Values estimated by a neural network for materials that may not exist (not first-principles results):

Calculations on a Ge/Ga₀.₅₆₂₅Al₀.₄₃₇₅As heterostructure grown on Si₀.₅Ge₀.₅(001) with ML-HSE06 with spin–orbit coupling (remark: this method failed a lab check) yield a conduction band step from the first layer to the second layer of 0.15 eV.

With ML-r²SCAN with hybrid band edges, we obtain for the amorphous Al₀.₇Dy₀.₃O₁.₅–MoS₂ monolayer interface (remark: a learned potential made the glass; this method failed a lab check; 4f levels left out) a conduction band offset (insulator relative to the semiconductor) of 2.80 eV.

Calculations on the (110) surface of Ni13Si3 (Im-3m) with ML-r2SCAN yield a work function of 4.66 eV.

Calculations on Sm₃FeGaS₇ (P6₃) with ML-r2SCAN yield a G-modulus of 31.5 GPa.

Calculations on a Li-on-Mg substitution in Mg₂TeS (I-42d) (at the allowed chemical potentials that minimize its formation energy) with ML-r²SCAN with HSE06 band edges (remark: further charges may be stable) yield a formation energy ΔEf with the Fermi level at the center of the bandgap of 0.43 eV.

With ML-r²SCAN, quasi-harmonic to first order, we obtain for Sc₂VRh₅Ge₂ (P4/mbm) an average linear CTE at 300 K (r2SCAN) of 9.9 10⁻⁶/K.

With ML-r²SCAN+rVV10, we obtain for WO₃–TiO₂–ZrO₂–La₂O₃ glass (48.1 mol% WO₃, 23 mol% TiO₂, 19.7 mol% ZrO₂, 9.3 mol% La₂O₃) (remark: a learned potential made the glass) a tensile modulus of 63 GPa.

Calculations on Ba₉Ge₄Te (P-1) with ML-r2SCAN yield an ε∞ of 15.0.

Calculations on TiZn₃ in contact with CdS(10-10) with ML-r2SCAN yield an interfacial energy of 0.09 J m⁻².

With ML-r2SCAN, we obtain for the (010) surface of CoAs (Pnma) a work function of 4.99 eV.

With ML-r²SCAN with HSE06's shift, we obtain for Ge₂₄As₇Se₆₉ glass (at.%) (remark: a learned potential made the glass; this method failed a lab check) an estimated Tauc-plot optical bandgap of 1.72 eV.

Calculations on Y₀.₆₃Sc₀.₂₁Zr₀.₀₉Hf₀.₀₇O₀.₅N₀.₇₂ glass with ML-r²SCAN with HSE06's shift (remark: a learned potential made the glass; this method failed a lab check) yield an estimated Tauc-plot optical bandgap of 2.96 eV.

Calculations on W(110) on B-ended Mo2B(001) (CuAl2 structure) with ML-r²SCAN+rVV10 (remark: this method failed a lab check) yield a W_sep of 5.62 J m⁻².

With ML-r²SCAN+rVV10, we obtain for Ag₂C₆S₂Cl₁₂O₁₃ (P2₁/c) an electron effective mass of 8.7 m₀.

With ML-r2SCAN, we obtain for Ra2YBiO6 (Fm-3m) a mean κ_lat at 300 K with no phonon–isotope scattering (r2SCAN phonon BTE) of 3.7 W m⁻¹ K⁻¹.

With ML-r²SCAN+D4, we obtain for Bi₂MoO₅Br₂ (P4₂/nmc) a ΔEf of -1.55 eV per atom.